Estimated by a model fitted to DFT

crystal; functional; remark; result
film of monoclinic Pd7Se2 (001) on cubic CaO (100); ML-r2SCAN+rVV10; this method failed a lab check: work of separation; separation work 0.91 J/m2
film of rhombohedral LaCuO3 (01-12) on β-In2S3 (001); ML-r2SCAN+rVV10; this method failed a lab check: work of separation; separation work 1.29 J/m2
film of rhombohedral CsICl2 (01-12) on cubic Rb2S (111); ML-r2SCAN+rVV10; -; separation work 0.21 J/m2
R3m MoS2(0001) on P-4m2 AlGaAs2(100) [zincblende (110)]; ML-r2SCAN+rVV10; -; separation work 0.24 J/m2
film of MoSi2-type TaNi2 (112) on cubic TaC (100); ML-r2SCAN+rVV10; -; separation work 4.27 J/m2
film of C15 ZrW2 (110) on hexagonal MgB2 (10-11); ML-r2SCAN+rVV10; -; separation work 4.09 J/m2
film of hexagonal Nb2GaC (0001) on cubic Cu3VS4 (110); ML-r2SCAN+rVV10; this method failed a lab check: work of separation; separation work 3.1 J/m2
Pm-3n W(100) on Fm-3m HfB12(100); ML-r2SCAN+rVV10; -; separation work 7.26 J/m2
film of monoclinic Ni3Sn4 (100) on orthorhombic Pd7Se4 (110); ML-r2SCAN+rVV10; -; separation work 2.91 J/m2
film of cubic MgAl2O4 (100) on orthorhombic Cs2S3 (010); ML-r2SCAN+rVV10; -; separation work 0.84 J/m2
film of cubic YB12 (100) on cubic FeS2 (100); ML-r2SCAN+rVV10; this method failed a lab check: work of separation; separation work 1.86 J/m2
film of fcc Au (110) on hexagonal VB2 (10-12); ML-r2SCAN+rVV10; -; separation work 3.18 J/m2
P4/mmm NbRu(111) on I4/mcm Zr2Si(101); ML-r2SCAN+rVV10; -; separation work 4.28 J/m2
film of α-GaGeTe (0001) on cubic BAs (111)B; ML-r2SCAN+rVV10; -; separation work 0.32 J/m2
Zn(0001) on Sn-ended CaSnO3(010) (orthorhombic perovskite structure); ML-r2SCAN+rVV10; this method failed a lab check: a work of adhesion's change between two substrates; ideal work of separation (W_sep) 1.12 J/m2
film of trigonal Ta2C (01-11) on hexagonal GaN (0001)B; ML-r2SCAN+rVV10; this method failed a lab check: work of separation; separation work 2.86 J/m2
film of cubic Li3Sb (110) on orthorhombic Ba2ZnAs2 (010); ML-r2SCAN+rVV10; -; separation work 0.56 J/m2
film of cubic ScPt3 (111) on hexagonal Ti (10-11); ML-r2SCAN+rVV10; -; separation work 4.83 J/m2
film of tetragonal TiAl (110) on rhombohedral MoB2 (01-12); ML-r2SCAN+rVV10; -; separation work 4.14 J/m2
I4/mcm Co2B(110) on P21/m NbSe3(001); ML-r2SCAN+rVV10; -; separation work 2.46 J/m2
film of α-V3S (110) on orthorhombic CaTi2O4 (001); ML-r2SCAN+rVV10; -; separation work 2.03 J/m2
film of orthorhombic PdSi (101) on cubic ScS (100); ML-r2SCAN+rVV10; -; separation work 1.46 J/m2
film of 1T-PtTe2 (0001) on orthorhombic GeS (100); ML-r2SCAN+rVV10; this method failed a lab check: work of separation; separation work 0.35 J/m2
Im-3m Fe(100) on I4/mmm XeF2(101); ML-r2SCAN+rVV10; this method failed a lab check: work of separation; separation work 2.96 J/m2
film of orthorhombic Ir2Si (001) on orthorhombic ZrSi (111); ML-r2SCAN+rVV10; -; separation work 3.9 J/m2
film of fcc Al (110) on hexagonal TaS2 (0001); ML-r2SCAN+rVV10; -; separation work 1.54 J/m2
Pnma Ir2Si(001) on Cmcm TiSi2(021); ML-r2SCAN+rVV10; -; separation work 4.13 J/m2
film of tetragonal Y2BiO2 (001) on cubic V3Si (100); ML-r2SCAN+rVV10; -; separation work 2.64 J/m2
Fm-3m Ac(110) on P63/mmc Ti3Al(20-21); ML-r2SCAN+rVV10; -; separation work 2.08 J/m2
film of orthorhombic PtGe2 (010) on rhombohedral CuAlO2 (11-20); ML-r2SCAN+rVV10; this method failed a lab check: work of separation; separation work 0.95 J/m2
film of L10 NbIr (110) on monoclinic ScNbO4 (110); ML-r2SCAN+rVV10; this method failed a lab check: work of separation; separation work 2.21 J/m2
film of cubic Ti2C (111) on TaN (10-10) (P-62m); ML-r2SCAN+rVV10; -; separation work 6.28 J/m2